Note: every value here is a machine-learned estimate of the named method's result; none was calculated or measured. Some random noise has been added.

Note on a vanadium substitutional adjacent to a sulfur substitutional in diamond-cubic Ge (Fd-3m, #227): binding energy (> 0 is attractive) for neutral defects with ML-HSE06 is 1.4 eV.
According to ML-r²SCAN, the relaxed interfacial work of separation for In (101) on Ni2Si (210) with S at a dose of 3.2e14 cm^-2 trapped beneath the film (remark: not checked against measurements) equals 0.9 J/m².
Turning to an interstitial H atom neighboring an interstitial Ta atom in Si, the ML-HSE06 binding energy (positive if they attract) (between neutral defects) amounts to 1.5 eV.
With exchange and correlation described by ML-r²SCAN, the segregation energy (minimum dopant energy over interface sites minus its energy within the semiconductor) for interstitial H at the interface of SiGe (110) with an overlayer of V3Ge (remark: an idealized interface) is -1.6 eV.
